Estimates from a network trained on simulations for real and hypothetical materials (not first-principles results).

[ML-r2SCAN] Sr4ZrTi3Ge4O20 (P-1, no. 2): r2SCAN gap without the coupling = 3.43 eV
[ML-r²SCAN with HSE06 band edges] Ag2SiS3 (Cc, no. 9), As_Si (remark: further charges may be stable): transition level below conduction band (0/-1) = 1.30 eV
[ML-r2SCAN] RbKNa2Li12Ti4O16 (I4/m, no. 87): electron mass (in the ab plane) = 9.0 m_e
[ML-r²SCAN+rVV10 shifted to the HSE06 gap] Pb6Se5S (C2/m, no. 12): onset of direct absorption at 10 per μm = 1.82 eV
[ML-r2SCAN] AcYMg2Ag2Sb2 (Cmcm, no. 63): Poisson ratio = 0.278
[ML-r2SCAN] Ca2Ti3O8 (C2/m): r2SCAN gap without the coupling = 3.25 eV
[ML-r2SCAN] Y3Mg4Rh4 (Immm, no. 71): colour CIELAB (L*) = 81.9
[ML-r2SCAN] Al2CuTeO6 (I4/m, no. 87): elastic constant (C12) = 106 GPa
[ML-r²SCAN and r²SCAN+rVV10] Ba2ScAlS5 (Cmc21): reflectance below the gap = 0.148
[ML-r²SCAN+U] KEuZrO4 (Cmcm, no. 63): magnon bandwidth = 4.2 meV
[ML-r2SCAN] Sr2Cd(HAsO4)2(H2AsO4)2 (011) surface (P21/c, no. 14): estimated gap at face = 4.06 eV
[ML-r2SCAN] CaSc3Sb8 (P3m1, no. 156): interband ε2 (5 eV) = 7.06